# Properties predicted by machine learning for possibly hypothetical materials

When a dilute Ti solute in Pt (Fm-3m) is calculated with ML-DFT (r2SCAN), the heat of solution from its element is -4.1 eV.